Rough figures, taken from calculations and perturbed at random.

The approximate DFT-HSE06 functional places the energy to transfer the dopant from the In₀.₅Al₀.₅As interior to the interface for Se in place of As or P at the interface of In0.5Al0.5As on InP(001) (1.43×10¹⁴ per cm²) at about -0.05 eV.
Based on approximate DFT-HSE06, the migration barrier in all three dimensions for diffusion of interstitial potassium in gallium antimonide (No. 216, zinc-blende, 1+ charge state) is estimated at 1.5 eV.
With exchange and correlation described by approximate DFT-r2SCAN, the upper bound to the energy barrier for migration in three dimensions for diffusion of interstitial silver in tin dioxide (No. 136, rutile, 1+ charge state) is 1.33 eV.
Entry for the Mg_Al–V_Al complex in rhombohedral perovskite LAO (remark: the host may rearrange around Mg_Al–v_Al(0)): approximate DFT-HSE06 binding energy of the complex (neutral pair from neutral constituents, energy released on pairing) = about 1.67 eV.
We consider the Bi_Si–V_Si complex in diamond cubic silicon, for which the approximate DFT-HSE06 binding energy of the complex (neutral pair from neutral constituents, energy released on pairing) is about 1.9 eV.
If approximate r²SCAN (Ansatz, on a learned potential's structure, coarse mesh) is used for a (101̄1) grain boundary in ruthenium with interstitial oxygen at both site 1 and site 2, the resulting average segregation energy per defect is about -1.70 eV.
For the Al_Hf–V_O complex in ferroelectric orthorhombic hafnia, the metastable (2-/-) charge transition level above the VBM at the approximate DFT-r2SCAN level of theory is about 4.75 eV.
In the approximate DFT-HSE06 description of Ca on Ga's site next to Cd on Ga's site in wurtzite GaN (P63mc), the binding energy of the complex (neutral pair from neutral constituents, energy released on pairing) is 0.58 eV.
For the ΔΦBn of As for Si in plane 1 (site 3, with 4 Ti and 2 Si as neighbours) at a contact of amorphous Ti0.50Si0.50 on Si, sample 14, approximate HSE06 + SOC yields about -0.1 eV.
[approximate DFT-r2SCAN] The diffusion activation energy Q for Ni migration by the vacancy mechanism in Rh (Fm-3m, fcc, on Rh's site, paired with a vacancy of Rh) is 3.2 eV.
The predicted valence band lineup (Zn₀.₇₅Cd₀.₂₅S₀.₀₆₂₅Se₀.₃₁₂₅Te₀.₆₂₅ measured from ZnTe) for the Zn₀.₇₅Cd₀.₂₅S₀.₀₆₂₅Se₀.₃₁₂₅Te₀.₆₂₅–ZnTe heterointerface, strained to ZnTe (001), using approximate HSE06 + SOC, is -0.1 eV.
Evaluating the energy to transfer the dopant from the In₀.₅Al₀.₅As interior to the interface for the Mn-on-Al or Mn-on-In substitutional defect at the interface of In₀.₅Al₀.₅As on (001) InP (1.43×10¹⁴ per cm²) with approximate DFT-HSE06 gives about 0.0 eV.
Evaluating the conduction band lineup (Mo₀.₂₅W₀.₇₅S₂ measured from ZrS₂) for the W₀.₇₅Mo₀.₂₅S₂/ZrS₂ vdW heterojunction with approximate r²SCAN+rVV10 with HSE06 band edges gives 0.84 eV.
If approximate DFT-HSE06 is used for diffusion of interstitial magnesium in tin monoxide (No. 129, tetragonal, 2+ charge state) (remark: r2SCAN's barrier changed by +0.50 eV from the smaller supercell to the larger, so it may not be converged in the cell's size), the resulting migration barrier in all three dimensions is about 1.6 eV.
